Every entry in this file is a machine-learned estimate of what the listed functional would return, not a calculated or measured result. Some random noise has been added.

Here the segregation energy per atom (most stable interface position minus a position inside the semiconductor) for the S_i defect at an interface site in the TiN (rock salt)/SiGe(001) stack (remark: an idealized interface) is given by ML-predicted r2SCAN as -4.3 eV.
The ML-predicted r2SCAN number for the segregation energy per atom (most stable interface position minus a position inside the semiconductor) of an interface between NbIr (relaxed from COD 2310164) and Si(110) containing an interstitial Sc atom (remark: an idealized interface) is -3.0 eV.
If ML-predicted r2SCAN is used for interstitial Ag at the boundary between Si(110) and a film of LaSn3 (remark: an idealized interface), the resulting solute segregation energy (energy with the dopant at its preferred interface site less that with it in the semiconductor) is about -3.2 eV.
ML-predicted r2SCAN puts the dopant segregation energy for the TaCr2/Si(111) heterointerface hosting the Ni interstitial (remark: an idealized interface) at -1.59 eV.
Note that the ML-predicted r2SCAN segregation energy (minimum dopant energy over interface sites minus its energy within the semiconductor) for the Sb_Si substitutional defect at the Si(111) face beneath a layer of Pt2Sn3 (remark: an idealized interface) is about -0.9 eV.
The segregation energy (best interface site versus semiconductor bulk, negative values favour pile-up) for interstitial Mn at the boundary between Si(001) and a film of amorphous La0.8Si0.2O1.6 (remark: an idealized interface; a learned potential made the glass), according to ML-predicted r2SCAN, is about 0.00 eV.
As for an interstitial Nb atom at an interface site in the K/Si(111) stack (remark: an idealized interface), the interfacial segregation energy (energy at the preferred interface site, taking the semiconductor interior as zero) with ML-predicted r2SCAN comes out at about -1.2 eV.
This section concerns In on the Ge sublattice at the junction of amorphous Al0.8Y0.2O1.5 and Ge(001) (remark: an idealized interface; a learned potential made the glass), whose interface segregation energy in ML-predicted r2SCAN is about -0.6 eV.
The ML-predicted r2SCAN functional places the segregation energy (minimum dopant energy over interface sites minus its energy within the semiconductor) for one Ag atom in an interstitial position at the junction of FeGe (FeSi type) and Ge(001) (remark: an idealized interface) at -2.2 eV.
Note on the Sn-on-Si substitution in the interfacial region of PdSn3/Si(110) (remark: an idealized interface): segregation energy per atom (most stable interface position minus a position inside the semiconductor) with ML-predicted r2SCAN is about -0.7 eV.
Property: best-site segregation energy (interface minus semiconductor interior); system: a substitutional In atom in the interfacial region of ScSi/Si(111) (remark: an idealized interface); ML-predicted r2SCAN value: -1.47 eV.
Next is a substitutional P atom at the buried interface of Pd-covered Si(111) (remark: an idealized interface), where ML-predicted r2SCAN puts the minimum segregation energy (interface minus semiconductor interior, at the most favourable site) at -0.8 eV.
Note on the Sc_i defect at the interface of Si(111) with an overlayer of V3Ge (remark: an idealized interface): segregation energy per dopant atom with ML-predicted r2SCAN is -2.82 eV.
The table lists the ML-predicted r2SCAN best-site segregation energy (interface minus semiconductor interior) for the C_Si substitutional defect at the boundary between Si(111) and a film of PtIn2 (remark: an idealized interface) as -1.0 eV.
We report the ML-predicted r2SCAN best-site segregation energy for the LaB6/Si(111) heterointerface hosting one B atom in place of a host Si atom (remark: an idealized interface) as about -0.64 eV.
For Sn occupying one Ge site located at the Ge(111)/CoSi boundary (remark: an idealized interface), the interfacial segregation energy expected from ML-predicted r2SCAN is -0.73 eV.
For the segregation energy (energy change on moving the dopant from inside the semiconductor to its most stable interface site) of one F atom in an interstitial position in the interfacial region of Pt3Si/SiGe(001) (remark: an idealized interface), ML-predicted r2SCAN yields about -1.5 eV.
The entry for the Mn_i defect at the interface of Ta2B on Si(111) (remark: an idealized interface) records the ML-predicted r2SCAN segregation energy per atom (most stable interface position minus a position inside the semiconductor) as -3.0 eV.
